Approximate values: calculated results with some random noise added.

For an atom of antimony inserted among 4 Ti and 5 Si neighbours in a void of the amorphous Ti0.50Si0.50 contact film on Si (sample no. 23, site no. 1), the dopant segregation energy referenced to the bulk expected from approximate r2SCAN (Ansatz, unrelaxed, k points: 2, spin orbit: False) is 0.2 eV.
Estimated binding energy (neutral pair from neutral constituents, isolated defects minus complex) for the H_i–Zr_Si center in alpha-quartz silica (P3221) (approximate HSE06): about 0.3 eV.
The predicted lowest energy found at a separation of 4.0 Å relative to the nearest-neighbor pair (charge state 0) for the F_O–B_Si center in sinoite (disilicon dinitride oxide), using approximate r2SCAN, is 2.1 eV.
For the antiperovskite Ti3AlN (111)/hexagonal Ba4Ta2O9 (0001) interface (remark: this method failed a lab check: a barrier's change between two metals on one substrate), the EF − Ev at the interface at the approximate r2SCAN+rVV10 with HSE06 band edges level of theory is 0.91 eV.
The predicted interface segregation energy E_seg with respect to bulk Ge for Sb replacing Ge or Si at the interface between Ge and the Si(111) substrate (sheet concentration of 1.95×10¹⁴ atoms/cm²), using approximate r2SCAN, is -0.28 eV.
For the Mo (110)–MoO2 (−101) interface, the W_sep at the approximate r2SCAN+rVV10 level of theory is about 3.6 J/m^2.
For a Σ = 7 (0001) twist boundary in ruthenium with O occupying interstice 1 and P replacing the Ru atom at the roomy site, approximate r2SCAN (VASP, on a learned potential's structure, coarse mesh) gives the segregation energy per point defect as -1.40 eV.
For diffusion of interstitial Ni in hafnium oxide (Pca21, polar orthorhombic, q = 0), the upper bound to the energy barrier for 2D migration in the (0 1 0) plane at the approximate r2SCAN level of theory is about 1.6 eV.
For Mg incorporated on Ga or In sites at the In0.25Ga0.75N/GaN(0001) heterojunction interface (sheet concentration of 2.85×10¹⁴ atoms/cm²), approximate r2SCAN gives the partitioning energy (bulk In0.25Ga0.75N minus bulk GaN) as -0.20 eV.
Entry for Bi incorporated on As or P sites at the In0.5Ga0.5P/GaAs(001) heterojunction interface (sheet concentration of 0.78×10¹⁴ atoms/cm²): approximate r2SCAN band offset shift (In0.5Ga0.5P − GaAs) = about -0.01 eV.
The table lists the approximate r2SCAN binding energy (Sn_C^0 + C_i^2- -> (Sn_C-C_i)^2-, isolated defects minus complex) for the C_i–Sn_C center in carbon (Fd-3m) (remark: Sn_C–C_i(-2) may not be converged) as 3.41 eV.
The approximate r2SCAN functional places the segregation energy from bulk In0.25Ga0.75N for substitutional Se on the N site at the In0.25Ga0.75N/GaN(0001) interface (sheet concentration of 0.95×10¹⁴ atoms/cm²) at about -0.2 eV.
Going by approximate r2SCAN (Ansatz, on VASP's structure), the dopant segregation energy referenced to the bulk for Al substituting for Si in plane 2 (site 3, 4 Si neighbors) at the a-Ni0.50Si0.50/Si interface, sample 4 should be 0.07 eV.
Applied to Be in place of Ga or In at the interface of In0.5Ga0.5As on InP(001) (1.43×10¹⁴ per cm²), approximate HSE06 gives the segregation energy from bulk InP as about -0.3 eV.
Our approximate HSE06 estimate of the energy with respect to the main interfacial site when replacing Si in the silicon interior for Tl in place of Ge or Si at the interface of Si0.5Ge0.5 on Si(110) (1.19×10¹⁴ per cm²) (remark: the alloy is an ordered stand-in) is about 0.2 eV.
The short answer is that the approximate r2SCAN Em (3D, upper bound) for diffusion of interstitial In in zinc oxide (P63mc, wurtzite, q = +3) (remark: r2SCAN's barrier changed by +0.34 eV from the smaller supercell to the larger, so it may not be converged in the cell's size) is 2.00 eV.
